Ga5Cu3La2 [No. 115], (112)-oriented surface by an ML model of the study of adsorption in HSE06 (starting from r2SCAN+rVV10's structures) => COOH adsorption energy (HSE06) -1.36 eV
Rh2NdSi2 [No. 139], (103)-oriented surface by ML-BEEF-vdW, on RPBE's structures => adsorption energy ΔE_O calculated with the BEEF-vdW functional -1.49 eV
V3C2 [No. 167], (10-14)-oriented surface by ML-RPBE => H adsorption energy (RPBE) -0.78 eV
Ga2NaKSb8 [No. 31], (101)-oriented surface by ML-RPBE => H adsorption energy (RPBE) 0.12 eV
Pb3RaCl8 [No. 221], (221)-oriented surface by an ML model of the study of adsorption in HSE06+D4 (starting from r2SCAN+rVV10's structures) => CO adsorption energy (HSE06+D4) -0.18 eV
Ti3SrO9 [No. 11], (001)-oriented surface by ML-DFT (r2SCAN) => Cl adsorption energy (r2SCAN) 0.62 eV
Zn4PtNi2 [No. 139], (110)-oriented surface by an ML model of the study of adsorption in HSE06 (starting from r2SCAN+rVV10's structures) => hybrid-DFT (HSE06) adsorption energy for *H -0.51 eV
In2AuNi [No. 164], (0001)-oriented surface by ML-RPBE => H adsorption energy (RPBE) -0.07 eV
HoRh2Zn4 [P1], (010) surface by ML-RPBE => H adsorption energy (RPBE) -0.32 eV
Nb2B [No. 140], (111)-oriented surface by ML-DFT (r2SCAN) => H adsorption energy (r2SCAN) -1.13 eV
USiTa2C4 [No. 160], (10-11)-oriented surface by an ML model of the study of adsorption in HSE06 (starting from r2SCAN's structures) => hybrid-DFT (HSE06) adsorption energy for *N -1.19 eV
W3TlTe3 [No. 176], (0001)-oriented surface by ML-DFT (r2SCAN) => E_ads of OH (r2SCAN) 0.61 eV
Mo6MgSe8 [No. 148], (10-11)-oriented surface by ML-RPBE => O adsorption energy (RPBE) 0.44 eV
Mo3Ta2Ti3 [No. 71], (001)-oriented surface by ML-DFT (r2SCAN) => N adsorption energy (r2SCAN) -3.15 eV
NbTaO4 [No. 109], (100)-oriented surface by ML-RPBE => H adsorption energy (RPBE) -0.06 eV
Tl3Ho [No. 221], (211)-oriented surface by ML-RPBE => RPBE-calculated adsorption energy E_ads for OH -1.51 eV